A fitted model's guesses for real and hypothetical materials (not simulated directly)

| Compound | Functional | Remark | Material density [g/cc] |
|---|---|---|---|
| amorphous Mn75W25 oxide | ML-r²SCAN+rVV10 | a learned potential made the glass | 4.81 |
| amorphous B10Co86Si4 alloy | ML-r²SCAN | a learned potential made the glass | 8.47 |
| a-Sb23Se47Ta30 | ML-r²SCAN+rVV10 | a learned potential made the glass | 7.76 |
| a-AlSiOxNy (Al:Si = 57:43, O:N = 62:38) | ML-r²SCAN+rVV10 | a learned potential made the glass | 2.97 |
| a-Y0.64Sc0.36O1.5 | ML-r²SCAN+rVV10 | a learned potential made the glass | 4.71 |
| amorphous B31Fe57Nb12 alloy | ML-r²SCAN | a learned potential made the glass | 7.33 |
| amorphous Cu69Zr31 alloy | ML-r²SCAN | a learned potential made the glass | 7.92 |
| a-Ge27Si31Te42 | ML-r²SCAN+rVV10 | a learned potential made the glass | 4.62 |
| amorphous Ti61B39 oxynitride with 24% N | ML-r²SCAN+rVV10 | a learned potential made the glass | 3.40 |
| amorphous B27Fe68Nb5 alloy | ML-r²SCAN | a learned potential made the glass | 7.32 |
| a-Si0.74Pb0.26O1.74 | ML-r²SCAN+rVV10 | a learned potential made the glass | 3.95 |
| a-Si0.59Ga0.26Ba0.15O1.72 | ML-r²SCAN+rVV10 | a learned potential made the glass | 3.37 |
| a-SiMgOxNy (Si:Mg = 91:9, O:N = 50:50) | ML-r²SCAN+rVV10 | a learned potential made the glass | 2.77 |
| amorphous Ge37Hf34Ga29 oxide | ML-r²SCAN+rVV10 | a learned potential made the glass | 6.24 |
| a-Ge20Se49Te31 | ML-r²SCAN+rVV10 | a learned potential made the glass | 4.70 |
| amorphous Sn55In16Zn15W14 oxide | ML-r²SCAN+rVV10 | a learned potential made the glass | 6.62 |
| a-In0.91Ga0.05Sn0.04O1.52 | ML-r²SCAN+rVV10 | a learned potential made the glass | 6.83 |
| a-TiHfGeOxNy (Ti:Hf:Ge = 45:40:15, O:N = 90:10) | ML-r²SCAN+rVV10 | a learned potential made the glass | 6.42 |
| a-Hf0.5Zr0.28Si0.14Ta0.08O2.04 | ML-r²SCAN+rVV10 | a learned potential made the glass | 7.24 |
| amorphous Co46Fe14P40 alloy | ML-r²SCAN | a learned potential made the glass | 6.90 |
| a-Hf0.65Y0.35O1.825 | ML-r²SCAN+rVV10 | a learned potential made the glass | 8.05 |
| amorphous Ca92W8 oxide | ML-r²SCAN+rVV10 | a learned potential made the glass | 3.38 |
| a-Zn0.67In0.21Al0.12O1.165 | ML-r²SCAN+rVV10 | a learned potential made the glass | 5.59 |
| amorphous B20Fe66W14 alloy | ML-r²SCAN | a learned potential made the glass | 9.68 |
| a-Ga33Ge55Si12 | ML-r²SCAN+rVV10 | a learned potential made the glass | 5.20 |
| a-Ag57Se43 | ML-r²SCAN+rVV10 | a learned potential made the glass | 7.31 |
| amorphous Sb13Ge8Te56Se23 | ML-r²SCAN+rVV10 | a learned potential made the glass | 5.41 |
| amorphous Sb33As5Te62 | ML-r²SCAN+rVV10 | a learned potential made the glass | 5.83 |
| amorphous Ti69Ni11Si20 | ML-r²SCAN | a learned potential made the glass | 4.81 |
| a-Al0.62Mg0.38O1.31 | ML-r²SCAN+rVV10 | a learned potential made the glass | 3.03 |
| amorphous Te54Sr37Al9 oxide | ML-r²SCAN+rVV10 | a learned potential made the glass | 4.95 |
| a-As7Ge69Te24 | ML-r²SCAN+rVV10 | a learned potential made the glass | 5.36 |